K4Ge(P2S6)2 in C2/c, No. 15, (111) surface
functional: ML-r2SCAN+rVV10
ionization energy: 5.38 eV

Pa-3 FeS2(100) on Pnnm OsP2(101)
functional: ML-r2SCAN+rVV10 with HSE06 band edges
valence band offset (FeS2 relative to OsP2): -1.16 eV

Al3NiRu in P21/c
functional: ML-r2SCAN meta-GGA
shear modulus: 88 GPa

a-Se42Sb36Ca22
functional: ML-r2SCAN with HSE06's shift
remark: a learned potential made the glass; this method failed a lab check
estimated Tauc gap: 1.28 eV

Hf2CuZn in P4/mmm
functional: ML-r2SCAN meta-GGA
plasma energy: 3.96 eV

SrThGe3AsIr2Ru2 in P-4m2, No. 115
functional: ML-r2SCAN meta-GGA
ΔE_f: -0.76 eV atom⁻¹

NiSi2(110) (fluorite structure)/Sb(0001) interface
functional: ML-r2SCAN+rVV10
remark: this method failed a lab check
ideal work of separation (W_sep): 0.74 J/m2

LiBSi2Al2 in P-3m1, No. 164, (10-11) surface
functional: ML-r2SCAN meta-GGA
work function: 3.92 eV

KAcB3N4 in Pmmm, No. 47
functional: ML-r2SCAN, quasi-harmonic to first order
average linear CTE at 300 K (r2SCAN): 10.6 ×10⁻⁶ K⁻¹

interface of AlAs1−xPx (x = 0.6875) with Si0.21875Ge0.6875Sn0.09375 (substrate: Ge(001))
functional: ML-HSE06 + spin-orbit coupling
remark: this method failed a lab check
valence band offset (AlAs0.3125P0.6875 relative to Si0.21875Ge0.6875Sn0.09375): -1.35 eV

AgNpCdGeSe4 in I-4, No. 82, (100) surface
functional: ML-r2SCAN+rVV10
γ_surf: 0.48 J/m2

Sr3B2N4 in Cmmm, No. 65
functional: ML-r2SCAN meta-GGA
remark: without LO-TO splitting
highest phonon wavenumber at q = 0 (without LO–TO splitting): 1816 cm⁻¹

Ca6Tb3Mg8Sc in P-3m1, No. 164
functional: ML-r2SCAN meta-GGA
ΔE_f: -0.03 eV atom⁻¹

GaSe(0001) [P63/mmc]/Te(10-10) [P3121] stack
functional: ML-r2SCAN+rVV10
remark: this method failed a lab check
separation work: 0.22 J/m2

Sr5Al3F19 in I4/m
functional: ML-r2SCAN meta-GGA
remark: without LO-TO splitting
highest phonon wavenumber at q = 0 (without LO–TO splitting): 674 cm⁻¹

Ca2AuN in Cmcm, No. 63, neutral missing gold atom, Au-rich
functional: ML-r2SCAN meta-GGA
defect formation energy: 0.70 eV

YVO4(100) (zircon structure)/Pd(001) interface
functional: ML-r2SCAN+rVV10 with HSE06 band edges
electron Schottky barrier: 0.75 eV

C28H24N6PbO4S4 in P-1, No. 2
functional: ML-r2SCAN+rVV10
conduction-band effective mass: 6.3 m0

Cr6Ni3Te2Ir9 in P3m1, No. 156
functional: ML-r2SCAN meta-GGA
estimated E_g: 0.00 eV

Fe3In3Si2 in P-1, No. 2, (01-1) surface
functional: ML-r2SCAN meta-GGA
γ_surf: 0.80 J/m2

Cd2BeTe2Se in Imm2, No. 44
functional: ML-DD-r2SCANH with spin-orbit coupling
estimated E_g: 2.19 eV

Ac2CuSbSe5 in Pnma, No. 62
functional: ML-r2SCAN meta-GGA
electronic dielectric permittivity ε_el (r2SCAN meta-GGA): 11.2

FrRa2Ni2F9 in R3m
functional: ML-r2SCAN+U
conduction-band effective mass: 13.1 m0

interface of CaHfO3 with NaxAg1−xTaO3 (x = 0.5) (substrate: BiInO3(001))
functional: an ML model of a dielectric-dependent hybrid + spin-orbit coupling
remark: this method failed a lab check
conduction band offset (Na0.5Ag0.5TaO3 relative to CaHfO3): -2.34 eV